Surrogate-model predictions

Calculations on the +1 state of interstitial Sb in AlAs (zinc-blende) with ML-predicted r2SCAN yield a migration enthalpy of 1.05 eV.

Calculations on an interstitial O atom directly beside the Fe-on-Al substitution in theta-Al2O3 in C2/m with estimated HSE06 (remark: shallow levels aren't counted) yield a location of ε(-2/-3) above the valence band edge of 5.2 eV.

Calculations on the +5 state of the interstitial Ta atom in ZrO2 in P42/nmc (tetragonal) with ML-r2SCAN yield a rate-limiting migration barrier of 3.07 eV.

Calculations on As on La's site next to Y on Al's site in rhombohedral LaAlO3 with ML-estimated HSE06 yield a binding energy for As_La(-4) + Y_Al(0) → As_La–Y_Al(-4) of 0.6 eV.

Calculations on vanadium at an interstitial site complexed with a Mg-for-Si substitution in sinoite (N2OSi2) with ML-estimated HSE (remark: shallow levels aren't counted) yield a transition level above valence band (+1/0) of 1.83 eV.

With surrogate HSE06, we obtain for La on Zr's site next to a vacancy of Hf in HfZrO4 in Pc (an ordered alloy) a binding energy (positive if they attract) (La_Zr(0) + v_Hf(0) → La_Zr–v_Hf(0)) of 1.36 eV.

Calculations on an extra Li atom between lattice sites in the first coordination shell of O occupying one As site in zinc-blende GaAs with ML-predicted HSE06 yield a neutral binding energy of 1.33 eV.

Calculations on germanium at a gallium site paired with a Se_N substitution in wurtzite GaN in P63mc with estimated HSE06 yield a binding energy (positive if they attract) (Ge_Ga(+1) + Se_N(+1) → Ge_Ga–Se_N(+2)) of -0.7 eV.

Calculations on a chromium interstitial next to an extra, interstitial hydrogen atom in silicon with estimated HSE06 (remark: shallow levels aren't counted) yield a transition level above valence band (+1/0) of 0.24 eV.

With estimated HSE06, we obtain for a complex of the Pt_C substitutional defect and P substituting for Si at nearest-neighbour separation in 4H-SiC (remark: shallow levels aren't counted) a (+2/+1) level measured from the valence band maximum of 0.81 eV.

Calculations on Fe in interstitial configuration in charge state +1 in GeO2 in P3121 (α-quartz) with estimated r2SCAN yield a migration barrier of 0.22 eV.

With ML-estimated HSE06, we obtain for In on Hf's site next to interstitial K in monoclinic HfO2 in P21/c (remark: shallow levels aren't counted) a ε(+1/0) above the valence band maximum of 0.36 eV.

With ML-HSE06, we obtain for the 1NN complex of the As_In substitutional defect with As substituting for In in zinc-blende InP a stabilization energy of the pair in As_In(0) + As_In(0) → As_In–As_In(0) of 0.36 eV.

With ML-predicted HSE06, we obtain for Si on Ga's site next to Zn on In's site in In0.5Ga0.5As, with In and Ga in alternate (001) planes (the real alloy is mostly random) an equilibrium binding energy at the conduction band's bottom of 0.29 eV.

Calculations on the Mn-on-Al substitution immediately neighbouring Ca at a site normally held by Al in wurtzite AlN in P63mc with estimated HSE06 (remark: shallow levels aren't counted) yield a +2/+1 ionization level above the VBM of 0.1 eV.

Calculations on gallium on the zinc site paired with a nickel interstitial in wurtzite ZnO with surrogate HSE06 (remark: shallow levels aren't counted) yield a charge transition level (+3/+2) below the conduction band minimum of 2.18 eV.